# Properties predicted by machine learning for possibly hypothetical materials (not first-principles results)

With ML-r2SCAN+rVV10, we obtain for a CaCl$_2$(110) (Pnnm)/Ag$_2$BaGeS$_4$(100) (I$\bar{4}$2m) stack (remark: this method failed a lab check) a W$_{sep}$ of 0.50 J/m^2. Calculations on a Lu(10$\bar{1}$0) (P6$_3$/mmc)/Na(110) (Im$\bar{3}$m) stack with ML-r2SCAN+rVV10 (remark: this method failed a lab check) yield a W$_{sep}$ of 1.08 J/m^2. With ML-r2SCAN+rVV10, we obtain for a MgCl$_2$(0001) (P$\bar{3}$m1)/KHoS$_2$(10$\bar{1}$4) (R$\bar{3}$m) stack (remark: this method failed a lab check) a W$_{sep}$ of 0.22 J/m^2. With ML-r2SCAN+rVV10, we obtain for Im-3m Fe(110) on Pmn21 Te2SO7(010), fit 2 (remark: this method failed a lab check) a W$_{sep}$ of 0.84 J/m^2. With ML-r2SCAN+rVV10, we obtain for an Au(100) (Fm$\bar{3}$m)/ThSe(100) (Fm$\bar{3}$m) stack (remark: this method failed a lab check) a W$_{sep}$ of 2.25 J/m^2. With ML-r2SCAN+rVV10, we obtain for a NbAs(001) (I4$_1$md)/CoGe$_2$(201) (Cmce) stack (remark: this method failed a lab check) a W$_{sep}$ of 3.81 J/m^2. Calculations on a Si$_3$N$_4$(10$\bar{1}$0) (P31c)/SnNb$_2$O$_6$(100) (C2/c) stack with ML-r2SCAN+rVV10 (remark: this method failed a lab check) yield a W$_{sep}$ of 1.68 J/m^2. With ML-r2SCAN+rVV10, we obtain for cubic Mg2Ge(111) deposited on rhombohedral RbLaS2(10-14) (remark: this method failed a lab check) a W$_{sep}$ of 0.67 J/m^2. With ML-r2SCAN+rVV10, we obtain for Pm-3m ScPt(110) on F-43m BeS(110) (remark: this method failed a lab check) a W$_{sep}$ of 1.17 J/m^2. With ML-r2SCAN+rVV10, we obtain for P4/mmm MnPt(001) on Pnnm InS(100) (remark: this method failed a lab check) a W$_{sep}$ of 1.92 J/m^2. Calculations on an Ag$_2$MoO$_4$(110) (Fd$\bar{3}$m)/TaSb$_2$(001) (C2/m) stack, lattice match 4 with ML-r2SCAN+rVV10 (remark: this method failed a lab check) yield a W$_{sep}$ of 2.59 J/m^2. Calculations on a Nb$_4$O$_5$(100) (P4$_2$/nmc)/Ca$_3$GeO(121) (Imma) stack with ML-r2SCAN+rVV10 (remark: this method failed a lab check) yield a W$_{sep}$ of 2.24 J/m^2.